A fitted model's guesses for known or invented materials (not calculations).

[ML-r2SCAN] Na2Ga2SiS6 (Cc, no. 9): elastic stiffness constant C12 = 18 GPa
[ML-r2SCAN+rVV10] CrCoSBr3 (C2/m): μ0M = 0.02 T
[ML-r2SCAN shifted to the HSE06 gap] KRaInO4 (I4mm, no. 107): direct-transition absorption coefficient α(589 nm) = 0 per μm
[ML-r2SCAN] SnAsSe2 (I-4m2, no. 119): vibrational free energy at 100 K = 13 meV atom⁻¹
[ML-r2SCAN] BaNiZn2Ge (P4/mmm, no. 123): solar-weighted absorptance of an optically thick sample = 49 %
[ML-r2SCAN shifted to the HSE06 gap] MgNiF6 (P21/c, no. 14): birefringence at a wavelength of 589 nm = 0.03
[ML-r2SCAN] ordered Ba1.5Sr1.5NaF7 (Pnn2, no. 34): heat capacity per unit mass at constant volume and 298 K = 0.51 kJ/(kg K)
[ML-r2SCAN] LuGaB4 (Pbam, no. 55): elastic stiffness constant C66 = 182 GPa
[ML-r2SCAN] Hf2NiPt2CuAl2 (P3m1, no. 156): mean atomic volume = 16 A^3/atom
[ML-r2SCAN] ScMg2PtZn4 (P63/m, no. 176): R(550 nm) = 61 %
[ML-r2SCAN] TiPd8In2 (C2/m, no. 12): vibrational free energy at 200 K = -3 meV atom⁻¹
[ML-r2SCAN+SOC] C18H14Sb (C2/c, no. 15): energy separation of the spin-split conduction bands = 0 meV
[ML-r2SCAN] GeRu3 (P63/mmc, no. 194): ħω_p,min = 4.0 eV
[ML-r2SCAN] Sr(BF4)Br (Pmn21), (100) surface: filled surface-state level above Ev = 0.43 eV
[ML-r2SCAN] Ca2Zn11Ag20Mo (P3, no. 143): imaginary dielectric function ε2(633 nm) = 16
[ML-r2SCAN] Ir4Zn3Ga (Im-3m, no. 229): Im ε_inter at ħω = 1 eV = 7